crystal  space group  method  effective e<sub>33</sub> along the optimum direction [C/m²]
Gd<sub>2</sub>ZnSi<sub>2</sub>O<sub>8</sub>  Cc, no. 9  ML-r2SCAN meta-GGA  0.36
Sr<sub>2</sub>ZnGa<sub>2</sub>S<sub>8</sub>  C2, no. 5  ML-r2SCAN meta-GGA  0.43
Pb2(YO3)Cl  I-42d  ML-r2SCAN meta-GGA  0.25
Sr<sub>2</sub>CdAsP  I-4m2, no. 119  ML-r²SCAN+rVV10 and r²SCAN  0.48
Ba<sub>2</sub>FeSi<sub>2</sub>O<sub>7</sub>  P-42<sub>1</sub>m, no. 113  ML-r²SCAN+U and HSE06  0.06
Cu2In2Te3S  C2  ML-r²SCAN+rVV10 and r²SCAN  0.14
Sr<sub>4</sub>OF<sub>6</sub>  P6<sub>3</sub>mc, no. 186  ML-r²SCAN+rVV10 and r²SCAN  0.31
Y3RuO7  C2221  ML-r²SCAN and HSE06  0.11